Learned estimates of DFT results:

With ML-r²SCAN, we obtain for Zn₂AgAu in No. 225 an intrinsic resistivity at 300 K of 6.6 μΩ-cm.

Calculations on LaIr2Si2 in I4/mmm with ML-r²SCAN yield an intrinsic resistivity at 300 K of 20.3 μΩ-cm.

With ML-r²SCAN, we obtain for LiMgPtAl in F-43m an intrinsic resistivity at 300 K of 6.0 μΩ-cm.

Calculations on LiAu7Al2 in I4/mmm with ML-r²SCAN yield an intrinsic resistivity at 300 K of 10.0 μΩ-cm.

With ML-r²SCAN, we obtain for Pd3Rb2S2 in R-3m an intrinsic resistivity at 300 K of 69 μΩ-cm.

Calculations on Ge8Pd in I4/mmm with ML-GGA-PBEsol yield an intrinsic resistivity at 300 K of 30.3 μΩ-cm.

Calculations on InCoYLa₂ in No. 5 with ML-r²SCAN yield an intrinsic resistivity at 300 K of 152 μΩ-cm.

With ML-r²SCAN, we obtain for Ga₃Ba₅ in No. 140 an intrinsic resistivity at 300 K of 215 μΩ-cm.